# A fitted model's guesses for known or invented materials

## monoclinic BaWS$_{4}$ (space group C2/c, No. 15)
ML-r2SCANh results
electronic contribution to the dielectric constant: 4.90

## monoclinic NaLiP$_{2}$O$_{6}$ (space group C2/c, No. 15)
ML-r2SCAN results
ε$_{∞}$ (r2SCAN): 2.35

## orthorhombic Sr$_{2}$Si$_{3}$GeO$_{10}$ (space group C222, No. 21)
ML-r2SCAN results
ε$_{∞}$ (r2SCAN): 2.76

## Mg4In2O6(O2) (space group P-1)
ML-r2SCANh results
electronic contribution to the dielectric constant: 3.26

## rhombohedral SrIn$_{2}$As$_{2}$O$_{7}$ (space group R32, No. 155)
ML-HSE06 results
electronic contribution to the dielectric constant: 3.00

## orthorhombic MgBr$_{2}$ (space group Pnma, No. 62)
ML-r2SCAN and r2SCAN+rVV10 results
electronic contribution to the dielectric constant: 3.28

## hexagonal KBaPuO$_{4}$ (space group P6$_{3}$mc, No. 186)
ML-HSE06 results
electronic contribution to the dielectric constant: 3.72

## rhombohedral Cs$_{2}$Eu$_{2}$Hg$_{2}$I$_{5}$ (space group R3, No. 146)
ML-HSE06 results
electronic contribution to the dielectric constant: 3.90